{"formula": "P42/nmc HfO2(001) on Pm-3m Sr3BiN(110)", "xc": "ML-r2SCAN+rVV10 with HSE06 band edges", "valence band lineup (HfO₂ measured from Sr₃BiN) [eV]": -5.65}
{"formula": "AgCoO₂ (101̄0) [P6₃/mmc]/Al (110) [Fd3̄m] heterostructure", "xc": "ML-r2SCAN+rVV10 with HSE06 band edges", "valence band lineup (AgCoO₂ measured from Al) [eV]": -1.08}
{"formula": "Li₃P (0001) [P6₃/mmc]/CaS (100) [Fm3̄m] heterostructure", "xc": "ML-r2SCAN+rVV10 with HSE06 band edges", "valence band lineup (Li₃P measured from CaS) [eV]": 1.76}
{"formula": "MgBr₂ (0001) [P3̄m1]/InN (101̄0) [P6₃mc] heterostructure", "xc": "ML-r2SCAN+rVV10 with HSE06 band edges", "valence band lineup (MgBr₂ measured from InN) [eV]": -2.48}